Machine-learning estimates, not calculations

Crystal	Method	Remark	Work of separation [J/m²]
TaB₂(101̄1) covered by V₃S(110)	estimated r2SCAN+rVV10	-	3.3
RhTe(101̄0) covered by Ru(101̄0)	estimated r2SCAN+rVV10	-	2.4
Cu₃TaTe₄(110) covered by Pt₂Si(101)	estimated r2SCAN+rVV10	this method failed a lab check: work of separation	1
LuIr₂(110) covered by Mo(110)	estimated r2SCAN+rVV10	-	4.8
perovskite CaSnO₃(100) covered by CaHCl(001)	estimated r2SCAN+rVV10	-	0.4
PrCuS₂(001) covered by Li₂Te(110)	estimated r2SCAN+rVV10	-	0.5
Pnnm PtO2(010) on P-3m1 Hf2N2S(0001)	estimated r2SCAN+rVV10	-	2.3
K₂PtS₂(011) covered by SrMg(110)	estimated r2SCAN+rVV10	this method failed a lab check: work of separation	0.8
K₃Sb(101̄0) covered by MnIr(110)	estimated r2SCAN+rVV10	this method failed a lab check: work of separation	1.2
CoSi₂(111) covered by TmTl(110)	estimated r2SCAN+rVV10	-	2.6
SmSI(0001) covered by RuAl(100)	estimated r2SCAN+rVV10	this method failed a lab check: work of separation	1.1
Li₂S(110) covered by Na₂S(111)	estimated r2SCAN+rVV10	-	0.4
Nb₃Au(110) covered by Zn(0001)	estimated r2SCAN+rVV10	-	3.4
NaCl(100) covered by NdS₂(100)	estimated r2SCAN+rVV10	-	0.7
Cu₃Au(111) covered by LuS(100)	estimated r2SCAN+rVV10	-	2
MgSe(100) covered by ZrSi₂(001)	estimated r2SCAN+rVV10	this method failed a lab check: work of separation	0.8